Formula, Symmetry, System, Theory, Remark, Result
double perovskite Ba2ZnMoO6, -, "point defect Nb_Mo, under the most favorable growth conditions for the defect", ML-r2SCAN with HSE06 band edges, further charges may be stable, formation energy with the Fermi level at midgap 0.94 eV
non-crystalline Y2O3-Sc2O3 (molar ratio 54:46), -, -, ML-DFT (r2SCAN), a learned potential made the glass, εs 19.3
film of hexagonal ruthenium(0001) on trigonal Mg4Ta2O9(0001), -, -, ML-r2SCAN+rVV10 with HSE06 band edges, this method failed a lab check, Schottky barrier Φn 2.44 eV
tetragonal YHf2Ba3, "I4/mmm, No. 139", -, ML-DFT (r2SCAN), -, predicted band gap Eg 0.00 eV
TiZn3/diamond(001), -, -, ML-r2SCAN with HSE06 band edges, this method failed a lab check, Schottky barrier Φn 3.98 eV
triclinic Sr5Ru2N7, "P-1, No. 2", "Sr–Ru antisite pair, charge: 0", ML-DFT (r2SCAN), -, antisite pair formation energy (nearby sites) 4.18 eV
orthorhombic Rb3Sr2Ca2Bi3F20, "Cmm2, No. 35", (010) surface, ML-DFT (r2SCAN), -, valence band maximum below the vacuum level 6.88 eV
monoclinic Li3Mg2FeO6, "C2/m, No. 12", -, ML-r2SCAN+U, -, conduction-band effective mass 3.9 mₑ
tetragonal Hf3SnO8, "I-42m, No. 121", -, ML-DFT (r2SCAN), -, bulk modulus B 198 GPa
crystalline TiN on amorphous HfSiO4 with 7 O/nm² between them, -, -, ML-DFT (r2SCAN), a learned potential made the glass, rigid work of separation 3.25 J/m²
monoclinic Gd2(CO3)F3, "P21/c, No. 14", -, ML-DFT (r2SCAN), -, effective mass of holes 13.2 mₑ
cubic lithium telluride (110) grown on cubic cadmium selenide (110), -, -, ML-r2SCAN+rVV10, this method failed a lab check, work of separation 0.91 J/m²
cubic ordered K0.75Na0.25Si, "P213, No. 198", -, ML-hybrid DFT (HSE06), -, formation energy from the elements -0.03 eV/atom
tetragonal Hf2ZrCo3, "P4/mmm, No. 123", -, ML-DFT (r2SCAN), -, rigidity modulus 78 GPa
hexagonal sodium yttrium sulfide, "P63/mmc, No. 194", -, ML-hybrid DFT (HSE06), -, predicted band gap Eg 3.29 eV
Sc8WN10, Pnma, -, ML-DFT (r2SCAN), -, "average LTC at 300 K excluding isotope scattering, from r2SCAN Boltzmann transport calculations 8.3 W/(m K)"
CaAl2O4, P21/m, Li on Ca's site, ML-DD-RSH-CAM, further charges may be stable, (0/1-) CTL above the VBM 2.04 eV
non-crystalline Te72Ga16Ge12, -, -, ML-r2SCAN+D3, a learned potential made the glass, formation energy per atom (ΔEf) -0.06 eV/atom
trigonal Ca3Mn2Fe2As4Pd7, "P-3m1, No. 164", -, ML-DFT (r2SCAN), -, predicted band gap Eg 0.00 eV
tetragonal Ba2ZrO4(001) grown on trigonal Ge2As2Te5(0001), -, -, ML-r2SCAN+rVV10, this method failed a lab check, work of separation 0.32 J/m²
monoclinic Ag5AlS4, "P21, No. 4", -, ML-r2SCAN+rVV10, -, rigidity modulus 14.4 GPa
monoclinic AgTmO2, "P21/c, No. 14", -, ML-hybrid DFT (HSE06), -, high-frequency dielectric constant 4.44
cubic Li2Mg2AlZn3, "Im-3m, No. 229", -, ML-DFT (r2SCAN), -, predicted band gap Eg 0.00 eV
monolayer SnSe on Pt(111), -, -, ML-r2SCAN+rVV10, -, unrelaxed W_sep 1.91 J/m²